Surrogate-model predictions

crystal  method  W_sep [J m⁻²]
C2/c LuNbO4(010) on Pnna GeAsSe(001)  ML-estimated r2SCAN+rVV10  0.37
rhombohedral NiS(022̄1) with an orthorhombic Y₃Ge₅(001) overlayer  ML-estimated r2SCAN+rVV10  1.81